Wherever a method is named below, the value is a machine-learned estimate of what it would give, not a calculation or measurement. Some random noise has been added.

For reference, the ML-predicted r²SCAN relaxed separation energy per unit area for Os(0001) on RuSi(110) (caesium chloride type) with boron at an areal density of 3.6 nm^-2 where the two meet (remark: not checked against measurements) is 3.57 J/m^2.
Within the ML-predicted r²SCAN approximation, the relaxed work of separation for Tl(0001) on O-terminated PtCoO2(0001) (delafossite type) with titanium at a dose of 1.0e15 cm^-2 where the two meet (remark: not checked against measurements) takes the value about 1.2 J/m^2.
We consider an interstitial manganese atom at an interface site in the ScIn3/Si(100) stack (remark: an idealized interface), for which the ML-predicted r²SCAN bulk-to-interface segregation energy is -1.51 eV.
The ML-predicted HSE06 data give the binding energy for neutral pair from neutral constituents (positive if bound) for a tin–vacancy defect pair (Sn_La–V_La) in rhombohedral LaAlO3 (R-3c, rhombohedral) as about 2.8 eV.
For the vacancy-dopant cluster BeMg3V in diamond-cubic Ge (Fd-3m), we find the ML-predicted HSE06 total complex binding energy (summed formation energies of the neutral constituents minus that of the neutral cluster) to be about 3.10 eV.
Q: What is the ML-predicted r²SCAN bulk-to-interface segregation energy for arsenic on the Si sublattice at the buried interface of Pd2Ge-covered Si(111) (remark: an idealized interface)? A: -0.47 eV.
